Q: What does ML-r²SCAN give for Ca2Cu2V3 (C2/m, monoclinic)?
A: The shear modulus μ is 28.9 GPa.

Task: estimate the ML-DD-RSH-CAM result for interstitial Cs (Cs_i) in Cs2Li3UTa3O13 (P-1, triclinic) (remark: further charges may be stable).
Answer: (+/0) thermodynamic transition level above the valence band edge 4.65 eV

Q: What does ML-r²SCAN give for Y3Al on an a-ZrO2 substrate (remark: a learned potential made the glass)?
A: The rigid work of separation is 4.41 J/m².

Task: estimate the ML-r²SCAN result for c-BN (110) with a TiGe2 overlayer.
Answer: interface energy 3.01 J/m²

Q: What does ML-r2SCAN+rVV10 with HSE06 band edges give for C2/m As2Te3(201) on C2221 BaNb2O6(010)?
A: The valence band discontinuity ΔEv (positive if higher in As2Te3) is 2.77 eV.

Q: What does an ML model of a learned potential give for a-Al19.1Si14.7La6O46.3N13.8?
A: The ρ_mass is 3.50 g/cm3.

Q: What does ML-r²SCAN give for a (1 1 4)-oriented surface of Ta8Zn (I4/mmm, tetragonal)?
A: The workfunction is 4.42 eV.

Q: What does ML-r2SCAN+rVV10 with HSE06 band edges give for ZrO2 (001) (P42/nmc) on Gd2O3 (110) (Ia-3) (remark: 4f levels left out)?
A: The valence band discontinuity ΔEv (positive if higher in ZrO2) is -0.55 eV.

Task: estimate the ML-r2SCAN+rVV10 result for Mg6In2Te8S (P-3m1, trigonal).
Answer: hole effective mass mh* 0.96 m_0

Q: What does ML-r²SCAN give for MgFe(CO3)2 (R-3, rhombohedral)?
A: The E_form is -1.84 eV atom⁻¹.

Q: What does ML-r²SCAN give for Sr2Zr3O8 (C2/m)?
A: The compression modulus is 115 GPa.

Task: estimate the ML-r2SCAN+rVV10 result for a-Si21Ca16.7Al6.1O32.6N23.6 (remark: a learned potential made the glass).
Answer: mass density ρm 2.91 g/cm3

Q: What does ML-RPBE give for the (110) surface of Ti3O2N (Immm)?
A: The adsorption energy of atomic hydrogen at the GGA-RPBE level is -0.19 eV.

Task: estimate the ML-r²SCAN result for Sr2CuSbTeP5Se2 (P-1, triclinic).
Answer: shear modulus μ 17.7 GPa

Q: What does ML-r2SCAN+rVV10 give for a (0 1 0)-oriented surface of RbAuUTe3 (Cmcm, orthorhombic) (from the bulk band edges)?
A: The ionisation energy is 2.84 eV.

Task: estimate the ML-r²SCAN result for a (4 0 -1)-oriented surface of YBi3Mo2O12 (C2/c, monoclinic).
Answer: ionisation energy 6.80 eV